- Mn(BCl4)I (space group C2/m): ML-r²SCAN+rVV10 shifted to the HSE06 gap long-wavelength refractive index 1.8
- ZrMn8Nb35Ru2 (space group P-42m): ML-r²SCAN daylight transmittance of a 10 nm film 16 %